Machine-learning estimates, not calculations

Task: estimate the ML-HSE06 result for a pair made of P substituting for Hf and Sc substituting for Hf in monoclinic hafnium oxide (remark: shallow levels aren't counted).
Answer: (0/+1) defect level below the bottom of the conduction band 5.1 eV